- Cr3Se in Cmcm, (112) surface: ML-r²SCAN+rVV10 electron work function 4.1 eV
- B22P4S3 in R-3m, B on S's site: ML-r²SCAN with HSE06 band edges (remark: further charges may be stable) (0/1-) defect level above the top of the valence band 1.1 eV
- glassy Ta–Ti–Ge–O (16 at.% Ta, 12 at.% Ti, 2.8 at.% Ge and 69.3 at.% O): ML-r²SCAN+rVV10 (remark: a learned potential made the glass) Young's modulus 95 GPa
- ordered Cd0.75Hg0.25Te in P-43m: ML-HSEsol predicted bandgap 1.1 eV
- C4H12O6P2 in P-1: ML-r²SCAN and r²SCAN+rVV10 static dielectric constant 4.0
- glassy Al–Si–Sc–O (18.8 at.% Al, 15.5 at.% Si, 2.6 at.% Sc and 63.1 at.% O): ML-r2SCAN meta-GGA (remark: a learned potential made the glass) energy of formation -3.1 eV atom⁻¹
- AsRbS3 (001) surface in P21, from the bulk band edges: ML-HSE06 hybrid DFT ionization potential (IP) 5.6 eV
- AgOSc2 (110) surface in Cmcm: ML-r2SCAN meta-GGA surface formation energy 1.3 J/m2